{"compound": "aluminum nitride–cadmium selenide heterointerface (substrate: GaN(0001))", "method": "ML-HSE06 with spin–orbit coupling", "remark": "this method failed a lab check", "CBO (CdSe relative to AlN) [eV]": -1.58}
{"compound": "InAlAs (In content 18.75%)–In₀.₇₅Al₀.₂₅As₀.₂₅P₀.₇₅ heterointerface (substrate: In₀.₇₅Al₀.₂₅P(001))", "method": "ML-HSE06 with spin–orbit coupling", "remark": "this method failed a lab check", "CBO (In₀.₇₅Al₀.₂₅As₀.₂₅P₀.₇₅ relative to In₀.₁₈₇₅Al₀.₈₁₂₅As) [eV]": -0.25}
{"compound": "AlGaAs (Al content 81.25%)–AlGaSb (Al content 43.75%) heterointerface (substrate: In₀.₃₇₅Al₀.₆₂₅P(001))", "method": "ML-HSE06 with spin–orbit coupling", "remark": "this method failed a lab check", "CBO (Al₀.₄₃₇₅Ga₀.₅₆₂₅Sb relative to Al₀.₈₁₂₅Ga₀.₁₈₇₅As) [eV]": -0.16}
{"compound": "InAs/InSb on InSb(001)", "method": "ML-HSE06 with spin–orbit coupling", "remark": "this method failed a lab check", "CBO (InSb relative to InAs) [eV]": 0.74}
{"compound": "In₀.₂₅Ga₀.₇₅As₀.₃₁₂₅Sb₀.₆₈₇₅–indium arsenide heterointerface (substrate: GaSb(001))", "method": "ML-HSE06 with spin–orbit coupling", "remark": "this method failed a lab check", "CBO (InAs relative to In₀.₂₅Ga₀.₇₅As₀.₃₁₂₅Sb₀.₆₈₇₅) [eV]": -0.49}
{"compound": "InGaAs (In content 56.25%)–In₀.₀₆₂₅Al₀.₁₈₇₅Ga₀.₇₅Sb heterointerface (substrate: In₀.₂₅Al₀.₇₅Sb(001))", "method": "ML-HSE06 with spin–orbit coupling", "remark": "this method failed a lab check", "CBO (In₀.₀₆₂₅Al₀.₁₈₇₅Ga₀.₇₅Sb relative to In₀.₅₆₂₅Ga₀.₄₃₇₅As) [eV]": 0.91}
{"compound": "In₀.₅₆₂₅Al₀.₁₈₇₅Ga₀.₂₅As–In₀.₅₆₂₅Al₀.₃₁₂₅Ga₀.₁₂₅P heterointerface (substrate: In₀.₂Ga₀.₈As(001))", "method": "ML-HSE06 with spin–orbit coupling", "remark": "this method failed a lab check", "CBO (In₀.₅₆₂₅Al₀.₃₁₂₅Ga₀.₁₂₅P relative to In₀.₅₆₂₅Al₀.₁₈₇₅Ga₀.₂₅As) [eV]": 0.57}
{"compound": "Mg₀.₃₇₅Cd₀.₁₂₅Zn₀.₅O–MgHgO (Mg content 31.25%) heterointerface (substrate: Mg₀.₁₈₇₅Zn₀.₈₁₂₅O(101̄0))", "method": "ML-HSE06 with spin–orbit coupling", "remark": "this method failed a lab check", "CBO (Mg₀.₃₁₂₅Hg₀.₆₈₇₅O relative to Mg₀.₃₇₅Cd₀.₁₂₅Zn₀.₅O) [eV]": -0.85}